Estimates, from a fitted model

ML-estimated ε_∞
Al2InN3, 4.74
CrFeMnO4, 5.1
BrCl3LiP, 3.42
CuLiNbO4, 4.73
B3K, 6.6
Y3Nb3Ga7B3O27, 3.75
O6Sn2Zr, 4.09
Br4Ca2ClK, 2.69